MnPt₅Au₂ [I4/mmm]
functional: ML-DFT-r2SCAN
ħω_p: 4.9 eV